Machine-learning estimates, not calculations

Calculations on a nearest-neighbor pair of an O atom at an interstitial site and a vacancy on the Ga site in β-Ga2O3 with estimated HSE06 yield a pair binding energy (v_Ga(-1) + O_i(0) → v_Ga–O_i(-1)) of 1.95 eV.
Calculations on the nearest-neighbour configuration of one Si atom in place of a host B atom and Cd occupying one B site in c-BN with ML-HSE06 (remark: shallow levels aren't counted) yield a distance of the +1/0 level below the conduction band of 5.18 eV.
Calculations on a complex of zinc in place of one gallium atom and a carbon atom at an interstitial site in wurtzite GaN with estimated HSE06 yield a complex binding energy with E_F at mid-gap of 1.35 eV.
With surrogate HSE06, we obtain for Nb occupying one La site directly beside a single Mg atom replacing La in hexagonal La2O3 a binding energy (positive if they attract) (Mg_La(-1) + Nb_La(+2) → Mg_La–Nb_La(+1)) of 0.57 eV.
With surrogate HSE06, we obtain for the 1NN complex of the Sr_Hf substitutional defect with one S atom in place of a host O atom in polar orthorhombic HfO2 (Pca21) (remark: shallow levels aren't counted) a thermodynamic +2/0 level above the valence band of 1.93 eV.
With estimated HSE06, we obtain for substitutional N on the O site next to the Li interstitial in MgO (Fm-3m) a stabilization energy of the pair in N_O(-1) + Li_i(+1) → N_O–Li_i(0) of 0.75 eV.
Calculations on Cd at a Zn site paired with Ti in place of one Zn atom in wurtzite ZnO (P63mc) with ML-estimated HSE06 yield a binding energy in the neutral charge state of 0.12 eV.
With ML-HSE06, we obtain for Zr replacing a Sc atom beside C at an O site in cubic Sc2O3 (Ia-3) a binding energy of the complex formed via C_O(+4) + Zr_Sc(+1) → C_O–Zr_Sc(+5) of -1 eV.
With ML-predicted HSE06, we obtain for F at an O site next to Si substituting for Zr in HfZrO4 (Pc) (an ordered alloy) a complex binding energy, F_O(-1) + Si_Zr(-2) → F_O–Si_Zr(-3) of 0.8 eV.
With ML-predicted HSE06, we obtain for Be at a W site paired with Re replacing a W atom in bulk 2H-WSe2 an energy released by the reaction Be_W(-2) + Re_W(0) → Be_W–Re_W(-2) of 1.01 eV.
Calculations on the first-neighbour pair formed by interstitial Ni and interstitial Mn in zinc-blende AlAs with surrogate HSE06 yield a binding energy for E_F pinned at the valence band's top of -0.62 eV.
Calculations on one F atom in place of a host P atom paired with a single Cu interstitial at nearest-neighbour distance in zinc-blende GaP with ML-HSE06 yield a binding energy of the complex formed via F_P(0) + Cu_i(-1) → F_P–Cu_i(-1) of 1.81 eV.